Surrogate-model predictions

At the estimated r²SCAN+rVV10 level, the tetragonal PdHg(101)/orthorhombic Ag3Sn(021) interface shows a work of separation of 1.91 J/m².